Surrogate-model predictions

ML-predicted r2SCAN+rVV10 predicts that rhombohedral TlBiTe2(10-14) on top of tetragonal ZrSiO4(110) has a work of separation W_sep of 0.37 J m-2.